Surrogate-model predictions

## Fd-3m MgCu2(111) on Pm-3m YPt3(111)
ML-estimated r2SCAN+rVV10 results
work of interfacial separation: 3.3 J/m2